Surrogate-model predictions

crystal	space group	system	functional	migration barrier [eV]
Y2O3	Ia-3	W migration by the vacancy mechanism, bixbyite, on Y's site, paired with a vacancy of Y, charge -2	ML-estimated DFT (r2SCAN)	3.22
diamond-cubic C	-	vacancy-mediated Y diffusion on the C sublattice, -1 charge state	ML-predicted DFT (r2SCAN)	9.47
wurtzite ZnO	-	Ag hopping between interstitial positions, +2 charge state	surrogate DFT (r2SCAN)	0.51
wurtzite BeO	-	As hopping between interstitial positions, neutral	estimated hybrid DFT (HSE06)	1.23
zinc blende InP	-	Au hopping between interstitial positions, +1 charge state	ML-DFT (r2SCAN)	0.65
θ-Al2O3	-	vacancy-mediated Cu diffusion on the Al sublattice, -4 charge state	ML-predicted DFT (r2SCAN)	2.27
tetragonal SnO	-	Br hopping between interstitial positions, +1 charge state	ML-predicted DFT (r2SCAN)	0.79
orthorhombic Si2N2O	-	S hopping between interstitial positions, +1 charge state	surrogate hybrid DFT (HSE06)	0.8
zinc blende CdTe	-	Si hopping between interstitial positions, +2 charge state	ML-predicted hybrid DFT (HSE06)	0.82
InGaZnO4	P2/m	Re migration by the interstitial mechanism, ordered crystalline, charge +2	ML-predicted DFT (r2SCAN)	1.2
4H-SiC	-	vacancy-mediated Cr diffusion on the C sublattice, +1 charge state	ML-estimated hybrid DFT (HSE06)	5.17
zinc blende ZnTe	-	P hopping between interstitial positions, +3 charge state	estimated DFT (r2SCAN)	1.01